Rough figures, taken from calculations and perturbed at random.

Question: For the bismuth oxyiodide/WSi2N4 vdW heterojunction, what is the conduction band offset of BiOI with respect to WSi2N4 in approximate r²SCAN+rVV10 with HSE06 band edges? Answer: -2.14 eV.
We consider a V_Si-P_Si pair in zinc-blende Si0.5Ge0.5 (an ordered alloy) (remark: P_Si–v_Si(-1) can rearrange into a lower defect; P_Si–v_Si can rearrange into a lower defect), for which the approximate r2SCAN E(0/-) - E_VBM is 0.66 eV.
We consider migration of the Zr_Ti–V_Ti pair in hcp titanium (P63/mmc), for which the approximate r2SCAN diffusion activation energy is 2.5 eV.
Within the approximate r²SCAN with HSE06 band edges approximation, the n-type Schottky barrier height for the zinc oxide (10-10)/yttrium monosulfide interface (remark: this method failed its lab check) takes the value about 0.10 eV.
The approximate r2SCAN lowest energy found relative to the nearest-neighbour configuration for defects 4.93 Å apart in charge state +3 for F on O's site next to a vacancy of O in rhombohedral LaAlO3 (R-3c) is about -0.23 eV.
At the approximate r2SCAN level, the ideal work of separation with unrelaxed surfaces for hafnium oxide with a palladium overlayer (remark: a learned potential made the glass) is 1.46 J/m2.
For an Y_Hf-P_Si pair in zircon-type hafnium silicate, approximate HSE06 gives the binding energy (isolated defects minus complex) for neutral pair from neutral constituents as 7.2 eV.
Here the E_CBM - E(4+/2+) for a S_O-Fe_Ga pair in β-gallium oxide (remark: Fe_Ga–S_O(+4) may not be converged) is given by approximate HSE06 as 3.25 eV.
Approximate HSE06 | migration of the Si_La–V_La pair in hexagonal lanthanum oxide (P-3m1, 2- charge state) (remark: The lowest form's or the saddle's largest moves, in the smaller cell and then in HSE06, add up to over 0.8 Å, so HSE06's value is less sure) | energy of the highest saddle point for an impurity jump | about 2.84 eV
Density functional theory with approximate HSE06 puts the energy barrier for migration along [0 0 1] for interstitial O diffusion in β-silicon nitride (P63/m, 2- charge state) at about 0.4 eV.
Going by approximate r²SCAN (VASP, on a learned potential's structure, mesh ang: 32), the segregation energy normalised per defect for a Σ5(310) grain boundary in W with P in hole 1 should be about -2.83 eV.
The approximate r²SCAN+rVV10 with HSE06 band edges conduction band offset of LiZnN with respect to C for carbon (110) (Fd-3m) with a lithium zinc nitride (110) (F-43m) overlayer is -3.25 eV.
Evaluating the migration barrier in the (1 0 0) plane for interstitial S diffusion in monoclinic zirconia (P21/c, 2- charge state) (remark: r2SCAN's barrier changed by +0.90 eV from the smaller supercell to the larger, so it may not be converged in the cell's size; The r2SCAN search in 240 sites also met a path whose top is at only about 1.1 eV) with approximate r2SCAN gives 2.09 eV.
The approximate HSE06 number for the binding energy (isolated defects minus complex) for neutral pair from neutral constituents of Zn on Si's site next to interstitial Ni in diamond cubic Si (Fd-3m) is 0.88 eV.
Turning to an atom of boron inserted among 3 Ti, 4 Ge and 1 Si neighbours in a void of the amorphous Ti0.50(Si,Ge)0.50 contact film on Si0.5Ge0.5 (sample no. 16, site no. 3), the approximate HSE06 + spin-orbit coupling ΦBn shift amounts to about 0.1 eV.
Modelling a N_O-C_O pair in cubic indium oxide with approximate HSE06, one finds that the metastable E_CBM - E(4+/3+) is 1.11 eV.
Within the approximate r2SCAN approximation, the energy of segregation to the interface from within GaAs for the Si-on-Al or Si-on-Ga substitutional defect at the interface of AlAs on (001) GaAs (0.78×10¹⁴ per cm²) takes the value 0.05 eV.
The table lists the approximate r²SCAN+rVV10 with HSE06 band edges conduction band offset of Ba2OTe with respect to Sb2Te2Se for Sb2Te2Se (0001) (R-3m) with a Ba2OTe (001) (P4/nmm) overlayer as 1.69 eV.
